compound; space group; case; functional; ionization energy [eV]
LaAs4Se3S5; P21/c; (001) facet; ML-r2SCAN meta-GGA; 5.77
BiOCl (bismuth chloride oxide); P4/nmm; (112) facet; ML-r2SCAN+rVV10; 6.88
Cs4Cu3F10; C2/m; (20-1) facet; ML-r2SCAN+U+rVV10; 5.16
Hg2As3P; P21; (001) facet; ML-r2SCAN+rVV10; 4.85
K3AsO3Se; P21/m; (101) surface; ML-r2SCAN meta-GGA; 4.52
RbNbSeO6; P312; (0001) facet; ML-r2SCAN meta-GGA; 5.15
Ba2CeCd2As4; P21/c; (102) facet; ML-r2SCAN meta-GGA; 3.54
GaBiOS2; P-1; (102) facet; ML-r2SCAN+D4; 5.84
Ra5Mn6Ge4P10; P42/m; (101) facet; ML-r2SCAN meta-GGA; 3.51
C2H7Al7P2ICl; P21/c; (10-2) facet; ML-r2SCAN meta-GGA; 5.74
Eu2GeS4; P4212; (001) facet; ML-r2SCAN+rVV10; 3.53
CaAl2O(BO3)2; R-3c; (11-20) surface; ML-r2SCAN meta-GGA; 7.04
AlSBr; Pca21; (010) facet; ML-r2SCAN+rVV10; 7.42
Mg4Tl5In3S16; R-3m; (10-14) surface; ML-r2SCAN+rVV10; 5.82
Os2SiS3; P-1; (11-1) surface; ML-r2SCAN+rVV10; 4.95
Ag2TiO3; Cmc21; (100) surface; ML-r2SCAN meta-GGA; 5.86
Ag2HgSiTe2Se2; C2; (100) facet; ML-r2SCAN+rVV10; 5.01
NaZnAl2N3; P63/mmc; (11-20) facet; ML-r2SCAN+rVV10; 4.24
GdB2O4Cl; P-1; (001) facet; ML-r2SCAN+rVV10; 8.28
SiPF7; R3m; (0001) facet; ML-r2SCAN+rVV10; 8.16
Al4SnO8; C2/m; (20-1) facet; ML-r2SCAN meta-GGA; 8.37
Cs2LiMnCl6; C2/m; (131) facet; ML-r2SCAN+rVV10; 6.52
RaGa2SnO6; C2/m; (001) facet; ML-r2SCAN meta-GGA; 3.78
SrBa(CO3)2; R-3; (10-10) surface; ML-r2SCAN meta-GGA; 5.75
NbSbO5; C2/c; (11-2) facet; ML-r2SCAN+rVV10; 7.48
Sr5GeP2; C2; (20-1) facet; ML-r2SCAN meta-GGA; 2.52
La9Yb6Ga5O30; P21/m; (001) facet; ML-r2SCAN meta-GGA; 4.76
UBeTeO7; P2; (001) surface; ML-r2SCAN+rVV10; 8.44
Sc2Be3C3; P63/mcm; (0001) surface; ML-r2SCAN meta-GGA; 2.80
Ba(NbO3)2; P-1; (01-2) facet; ML-DFT (PBEsol); 6.58
GaSI; I41/a; (100) facet; ML-r2SCAN meta-GGA; 6.58
Na2Ni2B12O21; C2/c; (20-1) facet; ML-r2SCAN+U+rVV10; 6.51